Surrogate-model predictions

surrogate HSE06 predicts that the 1NN complex of one Mg atom in place of a host Al atom with a single Sc atom replacing Al in wurtzite AlN (P63mc) (remark: shallow levels aren't counted) has a thermodynamic 0/-1 level above the valence band of 0.72 eV.
ML-predicted r2SCAN predicts that the +2 state of Ag in interstitial configuration in ZrO2 (P42/nmc) (tetragonal) has a diffusion barrier of 1.91 eV.
estimated r2SCAN gives I on interstitial sites, q = +1 in MoS2 (bulk 2H) a migration barrier of 0.66 eV.
ML-HSE06 predicts that a nearest-neighbor pair of interstitial Li and a Se_O substitution in polar orthorhombic HfO2 has a defect-pair binding energy for Se_O(-1) + Li_i(-1) → Se_O–Li_i(-2) of 0.59 eV.
ML-predicted HSE06 gives P substituting for O next to a V_O vacancy in α-Al2O3 a binding energy associated with P_O(0) + v_O(+2) → P_O–v_O(+2) of 1.32 eV.
ML-HSE predicts that vanadium (V, which isn't a vacancy) on Si's site next to a vacancy of C in 3C-SiC (F-43m) has a complex binding energy for neutral defects (energy released on pairing) of 2.37 eV.
estimated HSE06 gives In replacing a Ga atom beside Fe at an In site in InGaZnO4 (P2/m) (an ordered alloy) a binding energy in the neutral charge state of 0.07 eV.
ML-predicted HSE06 gives a complex of the B-on-Si substitution and Zr substituting for Si at nearest-neighbour separation in β-Si3N4 a E_B (neutral) of 0.45 eV.